Compound  Symmetry  System  Functional  Remark  Result
Si3S4  I-4m2, #119  F substitutional on S (FS)  ML-r²SCAN with HSE06 band edges  further charges may be stable  acceptor level (1-/0) below Ec 0.91 eV
Cr3Mo9Ir4W8  Pmmm, #47  -  ML-DFT-r2SCAN  -  binding energy per atom relative to free atoms (SOC included) 6.27 eV/atom
Nd4C2Cl5  Immm, #71  -  ML-DFT-r2SCAN  -  single-crystal elastic constant C66 21.6 GPa
ordered Sr0.5Ca0.5ZnMg  P-3m1, #164  -  ML-DFT-r2SCAN  -  average volume per atom 26.6 A^3/atom